# Learned estimates of DFT results for known or invented materials (not simulated directly)

Calculations on amorphous Si72Sn18Ge10 oxide with ML-r2SCAN (remark: a learned potential made the glass) yield a static relative permittivity εr of 5.15.
With ML-r2SCAN+rVV10, we obtain for Cs₂GeP₂ [Ibam] an effective mass of electrons of 1.19 mₑ.
With ML-r2SCAN+rVV10, we obtain for Sr(001) on LaScO₃(001) (remark: this method failed a lab check) an interfacial work of separation of 0.89 J/m^2.
Calculations on BL Nb₂SnSe₆ with ML-r2SCAN+rVV10 (remark: this method failed a lab check) yield a work of adhesion of 0.329 J/m^2.
Calculations on the (201) face of La₆Au₅ [C2/m] with ML-r2SCAN yield an E_surf of 0.80 J/m^2.
Calculations on Ga(010) on AlPO₄(10−12) with ML-r2SCAN+rVV10 with HSE06 band edges yield an Ec − EF at the interface of 2.91 eV.
Calculations on Lu₂Al₂SiO₈ [R-3c] with ML-r2SCANh yield a static relative permittivity of 12.1.
Calculations on the 3C-Ag(111)/tetragonal Tb₂O₂Te(102) interface, lattice match 2 with ML-r2SCAN+rVV10 (remark: this method failed a lab check) yield an interfacial work of separation of 0.92 J/m^2.